Crystal & Symmetry & System & Theory & Remark & Result \\
\hline
RbNdS2(10-14)/CdP2(100) & - & - & ML-r²SCAN+rVV10 with HSE06 band edges & 4f levels left out & valence band offset ΔE_v (positive if lower in CdP2) -1.19 eV \\
Mn2TaZr2 & Immm, #71 & - & ML-r2SCAN & - & G 50 GPa \\
Zn2Co3 & Fdd2, #43 & - & ML-r2SCAN & - & plasma energy 4.98 eV \\
PtBe8Ge15O40 & Pm, #6 & - & ML-r²SCANh & - & E_form -2.03 eV atom⁻¹ \\
Pb(111) on Si-terminated La2SiO5(010) (X1 oxyorthosilicate structure) & - & - & ML-r²SCAN+rVV10 with HSE06 band edges & - & barrier height Φ_Bn 2.20 eV \\
Nb5Cu3 & I4/mcm & - & ML-r²SCAN, from the Fermi surface & - & average unscreened plasma frequency 3.12 eV \\
ordered BaIn3.5Ga0.5 (112) surface & P-4m2, #115 & - & ML-r2SCAN & - & surface energy 0.52 J m-2 \\
P-31m PbSb2O6(10-11) on P63/mmc PdGaTe2(10-10) & - & - & ML-r²SCAN+rVV10 with HSE06 band edges & - & valence band offset ΔE_v (positive if lower in PdGaTe2) -1.97 eV \\
SrMgZnTeO6 & P-3 & (3-1-22) surface & an ML model of the study of adsorption in HSE06 (starting from r²SCAN's structures) & - & hydrogen adsorption energy calculated with the HSE06 hybrid functional -0.70 eV \\
YLa3O6 & R-3, #148 & interstitial boron (B_i) & an ML model of the study of a defect (r²SCAN, against HSE06's band edges) & further charges may be stable & defect formation energy E_f (E_F at midgap, most favorable chemical potentials) -0.11 eV \\
gallium(I) iodide & Cmcm, #63 & - & ML-r2SCAN & - & electron effective mass m* 0.257 mₑ \\
amorphous In0.47Si0.46Ti0.07O1.24N0.35 & - & - & ML-HSE06 & a learned potential made the glass & estimated gap with tail states 3.30 eV \\
Au2SiSe3 & Cmc21, #36 & - & ML-r²SCAN+rVV10 & - & E_form -0.17 eV atom⁻¹ \\
wurtz-stannite CdAg2GeS4 & - & phosphorus-for-germanium substitution (P_Ge) & ML-HSE06 & further charges may be stable & acceptor ionization energy (0/−1) 1.75 eV \\
Y3Ge6SbTe12 (023) surface & P-1, #2 & - & ML-r²SCAN+rVV10 & - & surface energy 0.41 J m-2 \\
La2SnS5 & Pbam & Sb on Sn's site, in the growth that favours it most & ML-r²SCAN with HSE06 band edges & further charges may be stable & energy of defect formation with the Fermi level at the gap centre 0.08 eV \\